KSbO₃/BaₓSr₁₋ₓTiO₃ (x = 0.5) on LaScO₃(001)
functional: an ML model of a dielectric-dependent hybrid+SOC
remark: this method failed a lab check
CBM of Ba₀.₅Sr₀.₅TiO₃ relative to KSbO₃: 2.3 eV

PbSnO3/KNbO3 on NdScO3(001)
functional: an ML model of a dielectric-dependent hybrid+SOC
remark: this method failed a lab check
CBM of KNbO₃ relative to PbSnO₃: -0.6 eV